Machine-learning estimates, not calculations

TiN [Fm-3m], Mn substituting N and migrating via a N vacancy, rock-salt / ML-r2SCAN / migration barrier: 3.63 eV
SiC, Mn on Si moving with a neighbouring V_Si in the 0 charge state, 3C / surrogate r2SCAN / long-range migration barrier: 4.8 eV
zinc-blende GaSb, Ba interstitial carrying total charge +2 / ML-r2SCAN / kinetic barrier to long-range diffusion: 1.43 eV
Al2O3 [R-3c], vacancy-assisted Ag on Al sites (with V_Al) [-5], corundum / ML-estimated r2SCAN / migration barrier: 2.34 eV
ZnO, Nb(i)(+3), wurtzite / ML-estimated r2SCAN / migration energy: 1.16 eV
ZnSe, Nb in interstitial configuration in charge state +3, zinc-blende / ML-r2SCAN / energy barrier for diffusion (excluding formation): 1.33 eV
TiO2 [I41/amd], interstitial Cr atom, q = +6, anatase / ML-predicted HSE06 / rate-limiting migration barrier: 2 eV
YOF [R-3m], interstitial Fe atom in the 0 charge state, rhombohedral / estimated r2SCAN / long-range migration barrier: 1.69 eV